Q: What does ML-DFT (r2SCAN) give for a (010) slab of thallium lead protactinium chloride (Tl2PbPaCl8) (Pmmm)?
A: The ionization potential is 4.72 eV.

Q: What does ML-r2SCAN+rVV10 give for the (001) surface of Cd5SiSeS6 (Pmmn)?
A: The ionization potential is 6.12 eV.